Machine-learning estimates, not calculations

surrogate r2SCAN+rVV10 gives LaRh2 (100) covered by Ti5Al2C3 (0001) a work of separation W_sep of 3.98 J/m^2. surrogate r2SCAN+rVV10 gives Al (110) covered by LaRu2 (111) a work of separation W_sep of 3.1 J/m^2. surrogate r2SCAN+rVV10 gives Ge (100) covered by bcc W (100) (remark: this method failed a lab check: work of separation) a work of separation W_sep of 3.59 J/m^2. surrogate r2SCAN+rVV10 predicts that SrBi2O4 (100) covered by NbAs (101) (remark: this method failed a lab check: work of separation) has a work of separation W_sep of 0.65 J/m^2. surrogate r2SCAN+rVV10 predicts that Rb2Se (111) covered by WB (001) (remark: this method failed a lab check: work of separation) has a work of separation W_sep of 0.46 J/m^2. surrogate r2SCAN+rVV10 predicts that YGa2 (0001) covered by cubic La (100) has a work of separation W_sep of 2.89 J/m^2. surrogate r2SCAN+rVV10 gives Fm-3m NaI(110) on F-43m ZnSe(110) a work of separation W_sep of 0.26 J/m^2. surrogate r2SCAN+rVV10 gives Zr5Te6 (11-20) covered by Pt2Ge (10-10) a work of separation W_sep of 2.59 J/m^2.